Estimated by a model fitted to DFT

With ML-estimated r2SCAN, we obtain for the 0 state of Ta_i in 3C-SiC an activation energy for migration of 1.83 eV.